Estimated by a model fitted to DFT

Crystal & Case & Functional & Remark & Transition level above valence band (+3/+2) [eV] \\
\hline
GaN & F-Ti pair (F_N–Ti_Ga) & ML-predicted HSE06 hybrid DFT & shallow levels aren't counted & 1.46 \\